Learned estimates of DFT results for possibly hypothetical materials (not calculations):

When the Ta5Si3–InAlP2 (001) interface is calculated with ML-r²SCAN with HSE06 band edges (remark: this method failed a lab check), the barrier height ΦBn is 1.06 eV.
We ran ML-r²SCAN with HSE06 band edges on the PdSb2–4H-SiC (0001) interface (remark: this method failed a lab check) and found that its barrier height ΦBn is 1.44 eV.
We ran ML-r²SCAN with HSE06 band edges on ScRh3 on O-terminated diamond(111) (remark: this method failed a lab check) and found that its barrier height ΦBn is 4.13 eV.
When the YRh5–6H-SiC (0001) interface is calculated with ML-r²SCAN with HSE06 band edges (remark: this method failed a lab check), the barrier height ΦBn is 1.12 eV.
We ran ML-r²SCAN with HSE06 band edges on the Gd–AlN (000-1) interface (remark: this method failed a lab check; 4f levels left out) and found that its barrier height ΦBn is 2.09 eV.
We ran ML-r²SCAN with HSE06 band edges on the La2Sn5–Ge (001) interface (remark: this method failed a lab check) and found that its barrier height ΦBn is 0.38 eV.
We ran ML-r²SCAN with HSE06 band edges on the Ag3Sb–3C-SiC (001) interface (remark: this method failed a lab check) and found that its barrier height ΦBn is 0.41 eV.
When Zr3Cu4Si2 on 3C-SiC(110) is calculated with ML-r²SCAN with HSE06 band edges (remark: this method failed a lab check), the barrier height ΦBn is 0.42 eV.
We ran ML-r²SCAN with HSE06 band edges on the Zr2Si–β-Ga2O3 (100) interface (remark: this method failed a lab check) and found that its barrier height ΦBn is 0.12 eV.
We ran ML-r²SCAN with HSE06 band edges on the TaRh3–4H-SiC (0001) interface (remark: this method failed a lab check) and found that its barrier height ΦBn is 1.72 eV.
We ran ML-r²SCAN with HSE06 band edges on the ZrPt3–H-terminated diamond (110) interface (remark: this method failed a lab check) and found that its barrier height ΦBn is 4.88 eV.
When the Hf4CuSi4–AlN (0001) interface is calculated with ML-r²SCAN with HSE06 band edges (remark: this method failed a lab check), the barrier height ΦBn is 2.42 eV.
When YSb on AlN(10-10) is calculated with ML-r²SCAN with HSE06 band edges (remark: this method failed a lab check), the barrier height ΦBn is 2.46 eV.
When the PtGe–ZnO (0001) interface is calculated with ML-r²SCAN with HSE06 band edges (remark: this method failed a lab check), the barrier height ΦBn is 0.28 eV.
We ran ML-r²SCAN with HSE06 band edges on the V2B3–InGaP2 (110) interface (remark: this method failed a lab check) and found that its barrier height ΦBn is 0.74 eV.
We ran ML-r²SCAN with HSE06 band edges on the V3B2–AlGaAs2 (001) interface (remark: this method failed a lab check) and found that its barrier height ΦBn is 0.86 eV.
When the ScGa–CdZnTe2 (001) interface is calculated with ML-r²SCAN with HSE06 band edges (remark: this method failed a lab check), the barrier height ΦBn is 0.57 eV.
We ran ML-r²SCAN with HSE06 band edges on the PtZn–Ge (111) interface (remark: this method failed a lab check) and found that its barrier height ΦBn is 0.66 eV.
We ran ML-r²SCAN with HSE06 band edges on VCoSi on c-BN(001) (remark: this method failed a lab check) and found that its barrier height ΦBn is 3.16 eV.
When the Er5Si3–Si (001) interface, with interfacial Te is calculated with ML-r²SCAN with HSE06 band edges (remark: this method failed a lab check; 4f levels left out), the barrier height ΦBn is 0.24 eV.
We ran ML-r²SCAN with HSE06 band edges on the Ni4B3–GaN (000-1) interface (remark: this method failed a lab check) and found that its barrier height ΦBn is 0.44 eV.
When the GdSi–AlSb (110) interface is calculated with ML-r²SCAN with HSE06 band edges (remark: this method failed a lab check; 4f levels left out), the barrier height ΦBn is 0.80 eV.
We ran ML-r²SCAN with HSE06 band edges on TiNi2Ga on β-Ga2O3(-201) (remark: this method failed a lab check) and found that its barrier height ΦBn is -0.13 eV.
We ran ML-r²SCAN with HSE06 band edges on the Re2P–InP (001) interface (remark: this method failed a lab check) and found that its barrier height ΦBn is 0.36 eV.